Predictions of a model fitted to DFT for possibly hypothetical materials (not simulated directly):

ML-r2SCAN gives ScAgO3 (Pbcm) a Poisson ratio of 0.32.
ML-r2SCAN gives La4Ga2Cu9Ni5 (P31m) a Poisson ratio of 0.36.
ML-r2SCAN+U gives Li4Fe4SO7 (P41212) a Poisson ratio of 0.32.
ML-r2SCAN predicts that TiNbAl5 (P4/mmm) has a Poisson ratio of 0.25.
ML-r2SCAN+rVV10 gives Ba8AuAs5 (I-4) a Poisson ratio of 0.26.
ML-r2SCAN+U gives YMnF7 (P21/c) a Poisson ratio of 0.23.
ML-r2SCAN gives Li4NdLuSb4 (C2) a Poisson ratio of 0.23.
ML-r2SCAN+rVV10 predicts that Ba3SeS2 (C2/m) has a Poisson ratio of 0.26.
ML-r2SCAN gives Sc2Rh2SbSi (P4mm) a Poisson ratio of 0.31.
ML-r2SCAN predicts that Ba3ZnAl2 (P4/mmm) has a Poisson ratio of 0.22.
ML-r2SCAN gives Ta4GaC3 (P63/mmc) a Poisson ratio of 0.24.
ML-r2SCAN+rVV10 gives La6SbSe3S2 (C2/m) a Poisson ratio of 0.28.
ML-r2SCAN predicts that AgHfZn2 (P4/mmm) has a Poisson ratio of 0.32.
ML-r2SCAN predicts that Sr2Ir4SnGa3 (P-4m2) has a Poisson ratio of 0.36.
ML-r2SCAN predicts that BaAuInGa (C2/m) has a Poisson ratio of 0.30.
ML-r2SCAN predicts that Ir3RhPt2 (I213) has a Poisson ratio of 0.31.
ML-r2SCAN predicts that SrCrCP2 (I-4m2) has a Poisson ratio of 0.24.
ML-r2SCAN+rVV10 gives Sb4InTe7 (P-3m1) a Poisson ratio of 0.28.
ML-r2SCAN gives CaPd5Ag2 (I4/mmm) a Poisson ratio of 0.35.
ML-r2SCAN+rVV10 predicts that La3CoNi2 (I4/mmm) has a Poisson ratio of 0.36.
ML-r2SCAN+rVV10 predicts that Rb3FeGe2Se6S (P21/c) has a Poisson ratio of 0.29.
ML-r2SCAN predicts that Zn(PO3)2 (R-3) has a Poisson ratio of 0.24.
ML-r2SCAN predicts that SrLaRh2Al4 (P3) has a Poisson ratio of 0.27.
ML-r2SCAN gives Sn6RhGa5 (Cmmm) a Poisson ratio of 0.37.
ML-r2SCAN predicts that Ta2W3Rh3 (Pmmm) has a Poisson ratio of 0.29.
ML-r2SCAN+rVV10 predicts that CaYIn2Si2Rh2 (Cmcm) has a Poisson ratio of 0.29.
ML-r2SCAN predicts that CaLu2Sb2O7 (R32) has a Poisson ratio of 0.35.
ML-r2SCAN predicts that La3NiAl4 (P-1) has a Poisson ratio of 0.30.
ML-r2SCAN gives BaMoB3 (Cmcm) a Poisson ratio of 0.22.
ML-r2SCAN predicts that Ti2VHf (Fm-3m) has a Poisson ratio of 0.32.
ML-r2SCAN predicts that NaRa2OsO6 (Fm-3m) has a Poisson ratio of 0.28.
ML-r2SCAN+rVV10 predicts that ytterbium oxychloride (R-3m) has a Poisson ratio of 0.27.